{"compound": "Y₃SnSe₂", "space_group": "C2/m", "system": "(101̄) facet", "method": "ML-DFT-r2SCAN", "work function [eV]": 3.23}
{"compound": "MgHgNi₂O₄", "space_group": "P3̄m1", "system": "(0001) facet, from the bulk band edges", "method": "ML-DFT-HSE06", "ionization energy [eV]": 5.61}
{"compound": "Ba₂AgSb", "space_group": "Fm3̄m", "method": "ML-DFT-HSE06", "electronic permittivity": 21.7}
{"compound": "Ti₃C₂Cl₂/1L-ZrS₂", "method": "ML-r2SCAN+rVV10", "unrelaxed work of separation [J/m²]": 0.25}
{"compound": "In₀.₅₆₂₅Ga₀.₄₃₇₅As₀.₅₆₂₅Sb₀.₄₃₇₅/InAlAs (68.75% In) (substrate: InP(001))", "method": "ML-HSE06 + spin-orbit coupling", "remark": "this method failed a lab check", "hole barrier from the first layer into the second [eV]": 0.65}
{"compound": "melt-quenched amorphous Si-Y-Ta-Sc-O-N (cation ratio Si:Y:Ta:Sc = 52:27:13:8, N/(N+O) = 0.06)", "method": "ML-DFT-r2SCAN", "remark": "a learned potential made the glass", "estimated gap with tail states [eV]": 3.78}
{"compound": "SnSi", "space_group": "F-43m", "method": "ML-DFT-r2SCAN", "static dielectric constant": 14.6}
{"compound": "BaGe(AsO₄)₂", "space_group": "C2/m", "method": "ML-DFT-r2SCAN", "static dielectric constant": 10.4}
{"compound": "Mg₂Ca₂SbAsO", "space_group": "I4mm", "method": "ML-r2SCAN+rVV10", "hole mass [m_e]": 0.39}
{"compound": "BaSiSO6", "space_group": "P312", "method": "ML-DFT-HSE06", "electronic permittivity": 2.95}
{"compound": "C₁₈H₁₈ClN₃O₄", "space_group": "P1", "system": "(011̄) facet, from the bulk band edges", "method": "ML-r2SCAN+rVV10", "ionization energy [eV]": 5.45}
{"compound": "Pr₅Tc₂O₁₂", "space_group": "C2/m", "method": "ML-DFT-HSE06", "remark": "4f levels left out", "estimated band gap [eV]": 1.33}